{"compound": "non-crystalline SnInGeBaOx (Sn:In:Ge:Ba = 44:23:20:13)", "method": "ML-r2SCAN+rVV10", "remark": "a learned potential made the glass", "mass density ρm [g/cm3]": 6.0}